Task: estimate the ML-DFT (r2SCAN) result for hexagonal CFO3RbSr (P-62m).
Answer: hole mass 3.5 m_e

Task: estimate the ML-r²SCAN+rVV10 result for Ba2SnCl6 (R-3m).
Answer: hole mass 2.07 m_e

Task: estimate the ML-r²SCAN+U result for Cu2SnB6O12 (R-3).
Answer: hole mass 14.3 m_e

Task: estimate the ML-DFT (r2SCAN) result for rhombohedral Cs2S12SiW3 (R-3m).
Answer: hole mass 1.48 m_e

Q: What does ML-DFT (r2SCAN) give for tetragonal KLi7Lu8F32 (potassium lithium lutetium fluoride) (I41/a)?
A: The hole mass is 24.1 m_e.

Q: What does ML-r²SCAN+U give for trigonal Ag3Cr2Cu3F18Sc (P3)?
A: The hole mass is 15.1 m_e.

Q: What does ML-DFT (r2SCAN) give for hexagonal LaRuF6 (lanthanum ruthenium fluoride) (P-62m)?
A: The hole mass is 23.4 m_e.

Q: What does ML-r²SCAN+rVV10 give for triclinic Ge2O7W (P-1)?
A: The hole mass is 4.6 m_e.

Q: What does ML-r²SCAN+rVV10 give for C5H5Br2N (Pca21)?
A: The hole mass is 4.4 m_e.

Task: estimate the ML-r²SCAN+rVV10 result for Cs2KIrCl6 (Fm-3m).
Answer: hole mass 5.5 m_e

Q: What does ML-r²SCAN+rVV10 give for orthorhombic Cu2S4SiSr (I222)?
A: The hole mass is 0.53 m_e.

Q: What does ML-r²SCAN+U give for trigonal Sr3UHf2O9 (strontium uranium hafnium oxide) (P-3m1)?
A: The hole mass is 7.2 m_e.

Task: estimate the ML-r²SCAN+U result for α-NiO6PbSe2.
Answer: hole mass 3.4 m_e

Q: What does ML-r²SCAN+U+rVV10 give for trigonal KCdNpCl6 (potassium cadmium neptunium chloride) (P-31c)?
A: The hole mass is 41 m_e.

Task: estimate the ML-DFT (r2SCAN) result for BaCo2O3 (I41/amd).
Answer: hole mass 3.3 m_e

Task: estimate the ML-DFT (r2SCAN) result for rhombohedral La2Pd2O5 (lanthanum palladium oxide) (R-3).
Answer: hole mass 4.9 m_e

Q: What does ML-r²SCAN+U give for monoclinic O5Sb2V (C2/c)?
A: The hole mass is 11.9 m_e.

Q: What does ML-DFT (r2SCAN) give for monoclinic Ca2YNpO6 (calcium yttrium neptunium oxide) (P21/c)?
A: The hole mass is 11.8 m_e.

Task: estimate the ML-r²SCAN+rVV10 result for K2CeAcSe4 (P2/m).
Answer: hole mass 25.1 m_e

Q: What does ML-r²SCAN+rVV10 give for tetragonal SrPbS2 (strontium lead sulfide) (P4/mmm)?
A: The hole mass is 0.165 m_e.

Q: What does ML-DFT (r2SCAN) give for orthorhombic O5PaV (Pccm)?
A: The hole mass is 1.97 m_e.

Q: What does ML-r²SCAN+rVV10 give for triclinic C13H8Cl4N2 (P-1)?
A: The hole mass is 6.7 m_e.

Task: estimate the ML-r²SCAN+U result for tetragonal CrGaO12SiV3 (P42nm).
Answer: hole mass 8.4 m_e

Task: estimate the ML-HSE06 with spin-orbit coupling where it matters, averaged at 300 K, over all directions result for Ba2SiSb6 (C2/c).
Answer: mean hole mass in HSE06 0.44 mₑ

Q: What does ML-r²SCAN+rVV10 give for tetragonal KPPdS4 (P4212)?
A: The hole mass is 2.72 m_e.

Task: estimate the ML-DFT (r2SCAN) result for orthorhombic BaSrLa4O8 (barium strontium lanthanum oxide) (Pmc21).
Answer: hole mass 3.8 m_e

Task: estimate the ML-r²SCAN+U result for orthorhombic Al4C2Mn2NiO15 (Pmm2).
Answer: hole mass 4.5 m_e

Task: estimate the ML-r²SCAN+rVV10 result for Mg6Cd2Ga3Ag3S14 (Pmm2).
Answer: hole mass 1.32 m_e

Task: estimate the ML-r²SCAN+rVV10 result for rhombohedral CdH19C27N11 (R3).
Answer: hole mass 10.1 m_e

Q: What does ML-r²SCAN+U give for triclinic LiMg3O16SiTi7 (P1)?
A: The hole mass is 14.6 m_e.

Task: estimate the ML-r²SCAN+rVV10 result for monoclinic CsInP2Se7 (C2).
Answer: hole mass 1.57 m_e

Q: What does ML-DFT (r2SCAN) give for orthorhombic ErHo3Na4O16Si4 (Cmc21)?
A: The hole mass is 6.6 m_e.